Calculated results with some random noise added

| compound | case | theory | remark | binding energy of the pair in charge state +2 [eV] |
|---|---|---|---|---|
| crystalline InGaZnO4, with Ga and Zn ordered in rows | nearest-neighbour configuration of the Zn-on-Ga substitution and substitutional N on the O site | approximate HSE06 | the host may rearrange around N_O–Zn_Ga(+2); the host may rearrange around N_O(+3); N_O(+3) may not be converged | 1.72 |